Estimates from a network trained on simulations for materials that may not exist (not first-principles results):

an ML model of a learned potential run on melt-quenched amorphous S-Ge-Sb (28 at.% Ge and 7 at.% Sb, balance S) finished: ρ = 2.8 g/cm³
an ML model of a learned potential run on amorphous Si79Ta21 oxide finished: ρ = 3.2 g/cm³
an ML model of a learned potential run on melt-quenched amorphous magnesium silicon strontium oxide (Mg0.48Si0.37Sr0.15O1.37) finished: ρ = 3.1 g/cm³
an ML model of a learned potential run on melt-quenched amorphous Si-Ta-Ti-O (cation ratio Si:Ta:Ti = 77:17:6) finished: ρ = 3.0 g/cm³
an ML model of a learned potential run on melt-quenched amorphous Si30.3Al6.7O47.9N15.1 finished: ρ = 2.5 g/cm³
an ML model of a learned potential run on amorphous Si65Ta26Al9 oxynitride with 29% N finished: ρ = 4.0 g/cm³
an ML model of a learned potential run on amorphous Y44Si42Ta8Sc6 oxide finished: ρ = 4.3 g/cm³
an ML model of a learned potential run on melt-quenched amorphous Si-Y-O (cation ratio Si:Y = 96:4) finished: ρ = 2.3 g/cm³
an ML model of a learned potential run on melt-quenched amorphous Si23Sr8.4Ti6.9O48N13.6 finished: ρ = 3.2 g/cm³
an ML model of a learned potential run on melt-quenched amorphous silicon lanthanum titanium oxide (Si0.71La0.16Ti0.13O1.92) finished: ρ = 3.0 g/cm³
an ML model of a learned potential run on melt-quenched amorphous Si31.7Y3.5O57N7.8 finished: ρ = 2.6 g/cm³
an ML model of a learned potential run on amorphous As12Ge13Si14Te55Se6 finished: ρ = 4.7 g/cm³
an ML model of a learned potential run on amorphous Si53La47 oxynitride with 20% N finished: ρ = 4.7 g/cm³
an ML model of a learned potential run on amorphous Si22Te6Se72 finished: ρ = 3.5 g/cm³
an ML model of a learned potential run on melt-quenched amorphous As-S-Se (32 at.% S and 14 at.% Se, balance As) finished: ρ = 3.6 g/cm³
an ML model of a learned potential run on melt-quenched amorphous Si18.6Ti10La7.1O57.2N7.1 finished: ρ = 3.7 g/cm³